ML-DFT (r2SCAN) predicts that the (100) surface of ErIrSi4 (space group Pbam) has a surface formation energy of 1.42 J/m^2.
ML-DFT-PBEsol predicts that the (101̄3) HfMgSn surface (space group P6₃/mmc, no. 194) has a surface formation energy of 1.06 J/m^2.
ML-r²SCAN+U predicts that the (202̄3) TlSc₂AlO₆ surface (space group P6̄m2, no. 187) has a surface formation energy of 1.15 J/m^2.
ML-DFT (r2SCAN) gives the (111) La₂FeGe₄ surface (space group Amm2, no. 38) a surface formation energy of 0.94 J/m^2.
ML-DFT (r2SCAN) predicts that the (101̄) MgB₄O₆(OH)₂ surface (space group P2₁, no. 4) has a surface formation energy of 0.70 J/m^2.
ML-DFT (r2SCAN) predicts that the (150) AgPSbS₂ surface (space group Cmc2₁, no. 36) has a surface formation energy of 0.23 J/m^2.
ML-DFT (r2SCAN) predicts that the (101) surface of Co2Zr4ZnGa (space group P4/mmm) has a surface formation energy of 1.93 J/m^2.
ML-r²SCAN+rVV10 gives the (312) CdBe₄Te₅ surface (space group I4̄, no. 82) a surface formation energy of 0.54 J/m^2.